Estimated by a model fitted to DFT

Q: What does estimated r2SCAN+rVV10 give for Fd-3m ZnAl2O4(100) on P-4m2 Ga2AsP(001) [zincblende (100)]?
A: The interfacial work of separation is 2.1 J/m².

Q: What does estimated r2SCAN+rVV10 give for P-3m1 Ta2C(10-10) on 4H SiC(10-10) (remark: this method failed a lab check: work of separation)?
A: The interfacial work of separation is 5.1 J/m².

Task: estimate the estimated r2SCAN+rVV10 result for the Ccce AuSn<sub>4</sub>(001)/I4<sub>1</sub>md NbAs(001) interface.
Answer: interfacial work of separation 2.7 J/m²

Q: What does estimated r2SCAN+rVV10 give for the P4/mmm MnPt(001)/I-42d AgInS<sub>2</sub>(101) interface (remark: this method failed a lab check: work of separation)?
A: The interfacial work of separation is 2.2 J/m².

Q: What does estimated r2SCAN+rVV10 give for Ni(111) on MoB<sub>2</sub>(01−12) (remark: this method has passed no lab check, and failed one on pairs that react)?
A: The interfacial work of separation is 3.9 J/m².

Task: estimate the estimated r2SCAN+rVV10 result for I4/mcm Hf2Ge(211) on Fm-3m Pb(111).
Answer: interfacial work of separation 1.9 J/m²

Task: estimate the estimated r2SCAN+rVV10 result for the Fm-3m Ag(111)/R-3c PrAlO<sub>3</sub>(10-14) interface (remark: this method failed a lab check: work of separation).
Answer: interfacial work of separation 0.7 J/m²

Task: estimate the estimated r2SCAN+rVV10 result for the Imm2 Cu<sub>2</sub>SnTe<sub>3</sub>(121)/P-3m1 La<sub>2</sub>O<sub>3</sub>(01-11) interface (remark: this method failed a lab check: work of separation).
Answer: interfacial work of separation 0.7 J/m²

Q: What does estimated r2SCAN+rVV10 give for the P6<sub>3</sub>/mmc Ta<sub>2</sub>AlC(0001)/I4/m Ga<sub>2</sub>Te<sub>5</sub>(121) interface (remark: this method failed a lab check: work of separation)?
A: The interfacial work of separation is 3.1 J/m².

Q: What does estimated r2SCAN+rVV10 give for the Cmce BaSiN<sub>2</sub>(010)/P2<sub>1</sub>/c SrNb<sub>2</sub>O<sub>6</sub>(010) interface?
A: The interfacial work of separation is 0.6 J/m².

Task: estimate the estimated r2SCAN+rVV10 result for the I4/mmm TiH<sub>2</sub>(101)/Fd-3m NdMg<sub>2</sub>(111) interface.
Answer: interfacial work of separation 1.8 J/m²

Task: estimate the estimated r2SCAN+rVV10 result for Fm-3m SrS(100) on Fm-3m NiO(100).
Answer: interfacial work of separation 0.7 J/m²

Task: estimate the estimated r2SCAN+rVV10 result for I41/amd YVO4(110) on F-43m BN(110).
Answer: interfacial work of separation 1.3 J/m²

Task: estimate the estimated r2SCAN+rVV10 result for Ca(001) on CaMoO<sub>4</sub>(001) (remark: this method failed a lab check: a work of adhesion's change between two substrates).
Answer: interfacial work of separation 1.4 J/m²

Task: estimate the estimated r2SCAN+rVV10 result for the Pm-3m NdB<sub>6</sub>(111)/Fm-3m BaF<sub>2</sub>(111) interface (remark: this method failed a lab check: work of separation).
Answer: interfacial work of separation 0.6 J/m²

Task: estimate the estimated r2SCAN+rVV10 result for Au(111) on Ni<sub>2</sub>B(112) (remark: this method has passed no lab check, and failed one on pairs that react).
Answer: interfacial work of separation 3.1 J/m²

Q: What does estimated r2SCAN+rVV10 give for the Pnma SrNbO<sub>3</sub>(010)/P-31m CdAs<sub>2</sub>O<sub>6</sub>(10-10) interface (remark: this method failed a lab check: work of separation)?
A: The interfacial work of separation is 4.3 J/m².

Task: estimate the estimated r2SCAN+rVV10 result for the Im-3m V(100)/Pm-3m NdCd(110) interface.
Answer: interfacial work of separation 2.8 J/m²

Task: estimate the estimated r2SCAN+rVV10 result for the Pnma IrGe(011)/Pnma SrRuO<sub>3</sub>(010) interface.
Answer: interfacial work of separation 1.8 J/m²

Q: What does estimated r2SCAN+rVV10 give for the Pm-3n V<sub>3</sub>Si(100)/Pm-3m TmIn<sub>3</sub>(100) interface?
A: The interfacial work of separation is 3.2 J/m².

Task: estimate the estimated r2SCAN+rVV10 result for tetragonal BaSe₃ (001)/rhombohedral RbLaS₂ (0001).
Answer: interfacial work of separation 0.3 J/m²

Q: What does estimated r2SCAN+rVV10 give for the Fm-3m YP(100)/I4/mmm ZrH<sub>2</sub>(101) interface?
A: The interfacial work of separation is 1.3 J/m².

Q: What does estimated r2SCAN+rVV10 give for the Pnma Fe<sub>3</sub>C(010)/P6<sub>3</sub>/mmc PtSn(10-10) interface?
A: The interfacial work of separation is 3.1 J/m².

Task: estimate the estimated r2SCAN+rVV10 result for the Fm-3m Cu(111)/I4/mmm TiAl<sub>3</sub>(101) interface.
Answer: interfacial work of separation 3.3 J/m²